Machine-learning estimates, not calculations

Q: What does estimated r2SCAN+rVV10 give for Im-3m Ta(110) on Fd-3m CoCr2O4(110) (remark: this method failed a lab check: work of separation)?
A: The work of separation per unit area is 3.55 J/m².

Task: estimate the estimated r2SCAN+rVV10 result for an I4_1/amd MoB (001)/Fm-3m Ag (100) junction.
Answer: work of separation per unit area 2.49 J/m²

Task: estimate the estimated r2SCAN+rVV10 result for a Fm-3m Pt (111)/Pm-3m Pd3Sn (111) junction.
Answer: work of separation per unit area 3.71 J/m²

Task: estimate the estimated r2SCAN+rVV10 result for a Cmcm Zr3AlN (010)/P-3m1 Sc2C (0001) junction.
Answer: work of separation per unit area 2.76 J/m²

Q: What does estimated r2SCAN+rVV10 give for an Im-3m Ta (110)/P4_2/mnm IrO2 (100) junction?
A: The work of separation per unit area is 5.55 J/m².

Q: What does estimated r2SCAN+rVV10 give for the Y2Si2O7 (111) (thortveitite structure)/Zr (0001) interface (remark: this method failed a lab check: a work of adhesion's change between two substrates)?
A: The interface separation energy is 1.7 J/m².

Task: estimate the estimated r2SCAN+rVV10 result for P63/mmc MoTe2(0001) on Fm-3m K2Pt(111).
Answer: work of separation per unit area 0.34 J/m²

Q: What does estimated r2SCAN+rVV10 give for an I4/m Ba2CaWO6 (001)/R-3m KDyS2 (10-14) junction?
A: The work of separation per unit area is 1.2 J/m².

Task: estimate the estimated r2SCAN+rVV10 result for an I4_1/a BaMoO4 (001)/Fm-3m LiBr (100) junction.
Answer: work of separation per unit area 0.65 J/m²

Task: estimate the estimated r2SCAN+rVV10 result for a Fm-3m Ni (100)/I-42d CuInS2 (103) junction (remark: this method failed a lab check: work of separation).
Answer: work of separation per unit area 2.65 J/m²

Task: estimate the estimated r2SCAN+rVV10 result for a P6/mmm YCu5 (0001)/P4/mmm TiAl (101) junction.
Answer: work of separation per unit area 3.79 J/m²

Task: estimate the estimated r2SCAN+rVV10 result for a P6_3/mmc Re (10-10)/R-3m RbLuSe2 (11-20) junction (remark: this method failed a lab check: work of separation).
Answer: work of separation per unit area 1.38 J/m²